ML-DFT (r2SCAN) predicts that triclinic RbSe6Te2Ti5 in P1, #1 has a resistivity at 300 K of 192 μΩ cm.

ML-HSE06 + spin-orbit coupling predicts that the junction between InAlAs (81.25% In) and Ge, pseudomorphic on ZnTe(001) (remark: this method failed a lab check) has a hole barrier from the first layer into the second of -0.77 eV.

ML-r²SCAN+D3 gives amorphous As27Sb12Ge8Te33Ga20 (remark: a learned potential made the glass) a predicted gap without tail states of 1.20 eV.

ML-r²SCAN+rVV10 with HSE06 band edges predicts that Te vacancy in Cd4Te3Se in R3m (in the growth that favours it most) (remark: further charges may be stable) has a formation energy with Fermi level in mid gap of 1.42 eV.

ML-r²SCAN+rVV10 with HSE06 band edges predicts that a film of Ag(111) [Fm-3m] on LiO(0001) [P63/mmc] (remark: this method failed a lab check) has an electron barrier of 3.30 eV.

ML-DFT (r2SCAN) predicts that tetragonal CsAcNb2O7 (cesium actinium niobium oxide) in P4/mmm, #123 has a predicted band gap of 2.11 eV.

ML-r²SCAN+rVV10 gives amorphous Zr0.51Al0.24Sn0.15In0.1O1.83 (remark: a learned potential made the glass) a Young's modulus of 137 GPa.

ML-DFT-PBEsol predicts that the (150) face of orthorhombic MgZr8 intermetallic in Cmcm, #63 has a work function of 3.58 eV.

ML-DFT (r2SCAN) gives Co in the Pd matrix (T = 500 K) a free energy of segregation to grain boundaries of -0.17 eV.

ML-r²SCAN+rVV10 predicts that amorphous Ga20Nb16Sb64 (remark: a learned potential made the glass) has a density of 6.37 g/cm³.

ML-DFT (r2SCAN) gives Zr3Ni7Al2 in R-3m a plasma frequency of 2.98 eV.

ML-hybrid DFT (HSE06) gives an aluminum-for-silicon substitution (Al(Si)) in hexagonal silicon diphosphate in P63/m, #176 (remark: further charges may be stable) a transition level above valence band (0/-1) of 0.87 eV.

ML-r²SCAN+rVV10 gives a (010)-oriented monoclinic sodium pentafluoroantimonate surface in C2, #5 a surface energy of 0.34 J/m².

ML-DFT (r2SCAN) gives tetragonal LiYbGaF6 (lithium ytterbium gallium fluoride) in P4/mmm, #123 a bulk modulus of 84 GPa.

ML-DFT (r2SCAN) gives monoclinic VIn3Al8Sb12 (vanadium indium aluminum antimonide) in Pc, #7 an electronic permittivity by r2SCAN of 11.9.

ML-r²SCAN with hybrid band edges, after melting in r²SCAN predicts that an a-Zr0.7Si0.3O2 gate dielectric on Ge (remark: this method failed a lab check) has an electron barrier of 2.61 eV.

ML-r²SCAN with HSE06's shift predicts that amorphous Te0.46S0.46P0.08 (remark: a learned potential made the glass; this method failed a lab check) has a predicted Tauc gap of 0.80 eV.

ML-r²SCAN+rVV10 predicts that the 1L MoSe2/RhTe2 interface has a unrelaxed work of separation of 0.33 J/m².

ML-DFT (r2SCAN) predicts that cubic Al2As3In2N in P-43m, #215 has a mean linear thermal expansion at 300 K of 5.4 ppm/K.

ML-r²SCAN+rVV10 predicts that amorphous As0.43Ge0.3Te0.27 (remark: a learned potential made the glass) has a formation energy of 0.09 eV/atom.

ML-r²SCAN+rVV10 with HSE06 band edges predicts that a film of KCl(100) [Fm-3m] on As2Se3(010) [P21/c] has a valence offset (film less substrate) of -1.81 eV.

ML-DFT (r2SCAN) predicts that the (010) surface of Ag3RhHfO5 in Cc has a surface energy of 1.15 J/m².

an ML model of a dielectric-dependent hybrid + spin-orbit coupling gives the junction between β-Al0.5In0.25Ga1.25O3 and β-(Al0.75In0.25)2O3, pseudomorphic on β-In0.5Ga1.5O3(−201) (remark: this method failed a lab check) an electron barrier from the first layer into the second of 0.75 eV.

ML-r²SCAN with HSE06 band edges predicts that interstitial O in BaSeO3 in Pnma (in the growth that favours it most) (remark: further charges may be stable) has a formation energy with Fermi level in mid gap of 1.69 eV.

ML-r²SCAN+rVV10 gives amorphous Ge20Te27Se53 (remark: a learned potential made the glass) a formation energy of -0.08 eV/atom.

ML-DFT (r2SCAN) predicts that tetragonal Al5Ge3N5Sc4 in P4/mmm, #123 has a bulk modulus of 138 GPa.

ML-DFT (r2SCAN) gives a (110)-oriented tetragonal ordered Sn0.8Ge0.2S surface in I4, #79 (from the bulk band edges) an ionization potential of 4.47 eV.

ML-hybrid DFT (HSE06) gives tetragonal barium diselenide in I4/mcm, #140 a predicted band gap of 1.64 eV.

ML-DFT (r2SCAN) gives a dilute solid solution of rhodium in bcc columbium a heat of solution from its element of -1.41 eV.

ML-rev-vdW-DF2 gives triclinic ZnZr2WO8 (zinc zirconium tungsten oxide) in P-1, #2 a formation energy of -2.78 eV per atom.

ML-DFT (r2SCAN) gives the (001) face of orthorhombic Li3YNbF10 (lithium yttrium niobium fluoride) in C2221, #20 an ionization potential of 4.12 eV.

ML-r²SCAN+rVV10 with HSE06 band edges gives a film of ZrO2(100) [P42/nmc] on SrBi2Ta2O9(100) [Cmc21], fit 2 a valence offset (film less substrate) of -0.27 eV.